Surrogate-model predictions

1. film of SrHg (110) (Pm3̄m) on Nb₂GaC (0001) (P6₃/mmc): ML-r2SCAN+rVV10 work of separation W_sep 2.4 J m⁻²